Estimates for ideal, clean interfaces

At the estimated r2SCAN+rVV10 level, R3m GeTe(11-20) on Fd-3m MgRh2O4(110) shows a work of separation per unit area of 1.9 J/m^2.
According to estimated r2SCAN+rVV10, Pt(001) on rock salt-type ZrN(110) (remark: this method has passed no lab check, and failed one on pairs that react) has an interface separation energy of 4.7 J/m^2.
According to estimated r2SCAN+rVV10, a Cu(100)/Hf<sub>2</sub>Ge(112) junction has a work of separation per unit area of 3.3 J/m^2.
At the estimated r2SCAN+rVV10 level, an AlB<sub>2</sub>(0001)/Nb<sub>2</sub>C(201) junction shows a work of separation per unit area of 4.3 J/m^2.
According to estimated r2SCAN+rVV10, an YSe(100)/Ti<sub>4</sub>O<sub>5</sub>(001) junction has a work of separation per unit area of 1.2 J/m^2.
At the estimated r2SCAN+rVV10 level, a TiO<sub>2</sub>(100) [P4<sub>2</sub>/mnm]/CuAlTe<sub>2</sub>(001) junction shows a work of separation per unit area of 0.2 J/m^2.
At the estimated r2SCAN+rVV10 level, Cmcm SrSn(010) on Pm-3m HoTl(100) shows a work of separation per unit area of 1.3 J/m^2.
At the estimated r2SCAN+rVV10 level, a TaIrTe<sub>4</sub>(001)/YGe(010) junction shows a work of separation per unit area of 1.2 J/m^2.
According to estimated r2SCAN+rVV10, P4/mcc NbTe4(111) on I41/amd Sn(110) has a work of separation per unit area of 0.7 J/m^2.
At the estimated r2SCAN+rVV10 level, a LaPb<sub>3</sub>(110)/SiGe(110) junction (remark: this method failed a lab check: work of separation) shows a work of separation per unit area of 1.6 J/m^2.
At the estimated r2SCAN+rVV10 level, a WSe<sub>2</sub>(0001)/BaSiO<sub>3</sub>(001) junction shows a work of separation per unit area of 0.3 J/m^2.
At the estimated r2SCAN+rVV10 level, a ScAl<sub>3</sub>(100)/KYS<sub>2</sub>(0001) junction (remark: this method failed a lab check: work of separation) shows a work of separation per unit area of 0.3 J/m^2.